A fitted model's guesses (not calculations):

ML-r2SCAN gives Hg$_2$K$_2$O$_6$Po (space group C2/m, No. 12) a mean electron effective mass of 0.61 electron masses.

ML-r²SCAN+rVV10 predicts that PdS2Br6 (space group P-1) has a mean electron effective mass of 1.47 electron masses.

ML-r2SCAN predicts that B4CO4 (space group I-4) has a mean electron effective mass of 0.60 electron masses.

ML-r2SCAN predicts that DyO$_{20}$Zr$_9$ (space group P1, No. 1) has a mean electron effective mass of 12.8 electron masses.

ML-r²SCAN, without spin-orbit coupling, over all directions gives Al$_2$CuO$_4$ (space group C2/m, No. 12) a mean electron effective mass of 10.1 electron masses.

ML-r2SCAN gives CrO$_8$Sr$_2$W (space group I$\bar{4}$, No. 82) a mean electron effective mass of 4.6 electron masses.

ML-r2SCAN predicts that Ga$_2$MoO$_6$ (space group P2$_1$/c, No. 14) has a mean electron effective mass of 1.23 electron masses.

ML-r2SCAN predicts that Cu$_2$MoO$_6$ (space group P2/c, No. 13) has a mean electron effective mass of 1.96 electron masses.

ML-r²SCAN+U+rVV10 gives Al2VBr8 (space group Pnnm) a mean electron effective mass of 10.3 electron masses.

ML-r²SCAN+rVV10 gives C$_8$H$_{11}$Cl$_2$N$_3$O$_4$ (space group P$\bar{1}$, No. 2) a mean electron effective mass of 7.1 electron masses.

ML-r2SCAN predicts that BCNbO$_{10}$Sb (space group Pmn2$_1$, No. 31) has a mean electron effective mass of 3.7 electron masses.

ML-r2SCAN predicts that Ho2O2(TeO4) (space group C2/c) has a mean electron effective mass of 0.57 electron masses.

ML-r2SCAN predicts that Br$_2$O$_3$Pb$_2$Sb$_2$Se (space group Cmcm, No. 63) has a mean electron effective mass of 0.36 electron masses.

ML-r²SCAN+rVV10 gives Cs$_7$F$_4$HI$_6$Ru (space group R3m, No. 160) a mean electron effective mass of 14.2 electron masses.

ML-r2SCAN predicts that TbAgO2 (space group P3m1) has a mean electron effective mass of 0.50 electron masses.

ML-r2SCAN gives Ra3LaY2Fe2BiO12 (space group C2) a mean electron effective mass of 17.9 electron masses.

ML-r²SCAN+rVV10 predicts that Br$_2$HNO$_2$Zn$_4$ (space group P2$_1$/c, No. 14) has a mean electron effective mass of 0.33 electron masses.

ML-r2SCAN predicts that Ce$_3$Li$_4$NpS$_8$ (space group R$\bar{3}$m, No. 166) has a mean electron effective mass of 0.75 electron masses.

ML-r²SCAN+U predicts that manganese(III) chloride (space group P321, No. 150) has a mean electron effective mass of 3.3 electron masses.

ML-r²SCAN+U gives Ba4Zr3V3Hg8W6O36 (space group C2) a mean electron effective mass of 2.31 electron masses.

ML-r²SCAN+rVV10 gives As$_3$Os$_2$Se (space group C2/m, No. 12) a mean electron effective mass of 0.92 electron masses.

ML-r²SCAN+rVV10 gives AlCl4 (space group I-4) a mean electron effective mass of 11.0 electron masses.

ML-r2SCAN gives KTlBeF6 (space group P-1) a mean electron effective mass of 1.03 electron masses.

ML-r²SCAN+rVV10 predicts that Cs7KZn8Se32 (space group P212121) has a mean electron effective mass of 1.49 electron masses.

ML-r²SCAN+rVV10 gives C$_8$H$_{12}$NO$_5$PS$_2$ (space group P2$_1$/m, No. 11) a mean electron effective mass of 5.6 electron masses.

ML-r²SCAN+rVV10 gives CrCsP2Se3O4 (space group C2) a mean electron effective mass of 3.6 electron masses.

ML-r2SCAN gives Ag$_3$AlGa$_5$Hg$_6$InS$_{18}$ (space group P$\bar{1}$, No. 2) a mean electron effective mass of 0.185 electron masses.

ML-r2SCAN gives K$_3$Na$_3$O$_4$Sr (space group Pnna, No. 52) a mean electron effective mass of 0.42 electron masses.

ML-r2SCAN predicts that NbO$_4$Sb (space group Pnna, No. 52) has a mean electron effective mass of 1.97 electron masses.

ML-r²SCAN+U predicts that In$_5$O$_{12}$Si$_3$ (space group Cc, No. 9) has a mean electron effective mass of 2.12 electron masses.

ML-r2SCAN gives In$_2$Li$_2$S$_6$Si (space group Cc, No. 9) a mean electron effective mass of 0.42 electron masses.

ML-r2SCAN predicts that As$_2$BaO$_8$Ti (space group C2/m, No. 12) has a mean electron effective mass of 1.98 electron masses.